Estimated by a model fitted to DFT

One Li atom in an interstitial position in the first coordination shell of the Be-on-Si substitution in 3C-SiC was studied in ML-HSE06 (remark: shallow levels aren't counted), where its E_C − ε(0/-1) equals 1.67 eV.
Within estimated HSE06, N on the As sublattice as a nearest neighbour of one Ag atom in place of a host In atom in In0.5Ga0.5As, with In and Ga in alternate (001) planes (the real alloy is mostly random) is found to have a binding energy (positive if they attract) (Ag_In(0) + N_As(0) → Ag_In–N_As(0)) of 0.13 eV.
Nb substituting for Al with the Fe-on-Al substitution as its nearest neighbour in wurtzite AlN was studied in ML-HSE06, where its binding energy evaluated at the conduction band's bottom equals 0.3 eV.
Sb_Y + V_Y complex carrying total charge -1 in rhombohedral YOF was studied in estimated HSE06, where its migration barrier equals 3.16 eV.
Ru migration by the vacancy mechanism in CoSi2 [Fm-3m] (fluorite-type, on Si's site, paired with a vacancy of Si) was studied in ML-predicted r2SCAN, where its diffusion barrier equals 1.99 eV.
Within ML-HSE06, interstitial B atoms carrying total charge 0 in C (diamond-cubic) is found to have a rate-limiting migration barrier of 1.47 eV.
Within estimated HSE06, the first-neighbour pair formed by interstitial K and I substituting for O in θ-Al2O3 (remark: shallow levels aren't counted) is found to have a ε(+3/+2) referenced to the valence band edge of 0.05 eV.
Hf on Ga's site next to Si on O's site in monoclinic Ga2O3 was studied in estimated HSE06 (remark: shallow levels aren't counted), where its position of the +5/+3 level above the VBM equals 1.82 eV.
A Sn_In substitution beside a Ga_P substitution in zinc-blende InP was studied in ML-estimated HSE06 (remark: shallow levels aren't counted), where its ε(0/-1) − E_V equals 0.81 eV.
Within ML-predicted r2SCAN, Mo hopping via vacancies in Ge [Fd-3m] (diamond-cubic, on Ge's site, paired with a vacancy of Ge, charge +1) is found to have a long-range migration barrier of 1.48 eV.
The Cd_Ge-Te_O pair in rutile GeO2 was studied in ML-HSE06, where its binding energy of the pair in charge state -2 equals 0.32 eV.
As on O's site next to Ti on Hf's site in monoclinic HfO2 was studied in ML-predicted HSE06, where its Fermi-level-dependent binding energy at the host's own trapped hole's level equals -0.6 eV.
A nearest-neighbor pair of a silicon atom at an interstitial site and interstitial iron in c-Si was studied in ML-predicted HSE06, where its binding energy (positive if they attract) (Fe_i(0) + Si_i(-1) → Fe_i–Si_i(-1)) equals 1.55 eV.
Within ML-HSE06, an extra Co atom between lattice sites directly beside Cl at an interstitial site in cubic BN (remark: shallow levels aren't counted) is found to have a +3/+2 charge-state transition energy above the VBM of 0.82 eV.
A complex of a Mg atom occupying a Sn site and Si in place of one Sn atom in rutile SnO2 was studied in ML-estimated HSE06 (remark: shallow levels aren't counted), where its transition level above valence band (-1/-2) equals 1.64 eV.
Within ML-predicted HSE06, Al at a site normally held by W and the Ti-on-W substitution on neighbouring sites in bulk 2H-WSe2 (remark: shallow levels aren't counted) is found to have a thermodynamic charge transition level (0/-1) from the valence band of 0.25 eV.
Mn on Ga's site next to a vacancy of As in zinc-blende GaAs [F-43m] was studied in surrogate HSE06 (remark: shallow levels aren't counted), where its 0/-1 charge-state transition energy above the VBM equals 0.88 eV.
A complex of substitutional In on the Zn sublattice and a K atom at an interstitial site in wurtzite ZnO was studied in estimated HSE06, where its Fermi-level-dependent binding energy at the valence band's top equals -0.48 eV.
Within surrogate HSE06, Be substituting for Al paired with Ta substituting for La in rhombohedral LaAlO3 [R-3c] is found to have a E_B (neutral) of 4.16 eV.
A Nb_In substitution paired with an extra, interstitial F atom in InGaZnO4 [P2/m] (an ordered alloy) was studied in ML-HSE06 (remark: shallow levels aren't counted), where its energy of the +2/+1 transition above the valence band top equals 0.28 eV.
Within ML-predicted HSE06, a Ni atom at an interstitial site beside Li replacing a Ga atom in zinc-blende GaP [F-43m] (remark: shallow levels aren't counted) is found to have a location of ε(-1/-2) above the valence band edge of 1.48 eV.
Within surrogate r2SCAN, Sb_i^-1 in zinc-blende ZnSe is found to have a rate-limiting migration barrier of 0.73 eV.
Within estimated HSE06, interstitial Cr in charge state +1 in WS2 (bulk 2H) is found to have a long-range migration barrier of 0.93 eV.
Vacancy-assisted As on F sites (with V_F) in charge state -1 in YF3 [Pnma] (orthorhombic) was studied in estimated r2SCAN, where its rate-limiting migration barrier equals 1.38 eV.